Estimated by a model fitted to DFT

Within ML-estimated HSE, a Sn–F defect pair (SnGa–FSb) in gallium antimonide (GaSb) is found to have a binding energy (positive if they attract) (Fermi level at mid-gap) of 0.67 eV. Within estimated HSE, a Ba–As defect pair (BaLa–AsO) in hexagonal lanthanum oxide [P-3m1] (remark: shallow levels aren't counted) is found to have a transition level above valence band (+6/+4) of 1.14 eV. Within ML-predicted HSE, a Sr–N defect pair (SrC–NC) in 3C-silicon carbide [F-43m] is found to have a binding energy (positive if they attract) (N_C(+1) + Sr_C(+1) → N_C–Sr_C(+2)) of 0.33 eV. Ga diffusing interstitially in zinc telluride (ZnTe) (1+ charge state) was studied in ML-r²SCAN, where its migration barrier equals 1 eV.